Calculated results with some random noise added

With approximate HSE, we obtain for an Y substitutional on Zr (Y_Zr) in ordered Hf₀.₅Zr₀.₅O₂ [No. 7] (atomically ordered alloy) a (-1/0) thermodynamic transition level above the valence band edge of 0.52 eV.
With approximate HSE, we obtain for a Si-site vacancy next to H in an interstitial position (V_Si–Hᵢ) in 4H-SiC (remark: v_Si–H_i can rearrange into a lower defect) a (-3/-2) thermodynamic transition level above the valence band edge of 2.46 eV.
With approximate HSE, we obtain for an O-site vacancy next to H in an interstitial position (V_O–Hᵢ) in zircon (ZrSiO₄) a (-3/-2) thermodynamic transition level above the valence band edge of 6.17 eV.
With approximate HSE, we obtain for N on O's site next to a vacancy of O in rhombohedral LaAlO3 [R-3c] a (0/+1) thermodynamic transition level above the valence band edge of 3.35 eV.
With approximate HSE, we obtain for C on Ga's site next to a vacancy of N in wurtzite GaN [P63mc] (remark: C_Ga–v_N can rearrange into a lower defect) a (+2/+4) thermodynamic transition level above the valence band edge of 0.26 eV.
With approximate HSE, we obtain for a N substitutional on O next to a Si substitutional on Hf (N_O–Si_Hf) in HfO₂ [No. 29] a (-1/+1) thermodynamic transition level above the valence band edge of 2.48 eV.
With approximate HSE, we obtain for Bi on Si's site next to C on Si's site in diamond cubic Si [Fd-3m] a (0/+1) thermodynamic transition level above the valence band edge of 0.6 eV.
Calculations on a B substitutional on Al next to a Hf substitutional on Al (B_Al–Hf_Al) in 2H-AlN with approximate HSE yield a (-1/0) thermodynamic transition level above the valence band edge of 4.84 eV.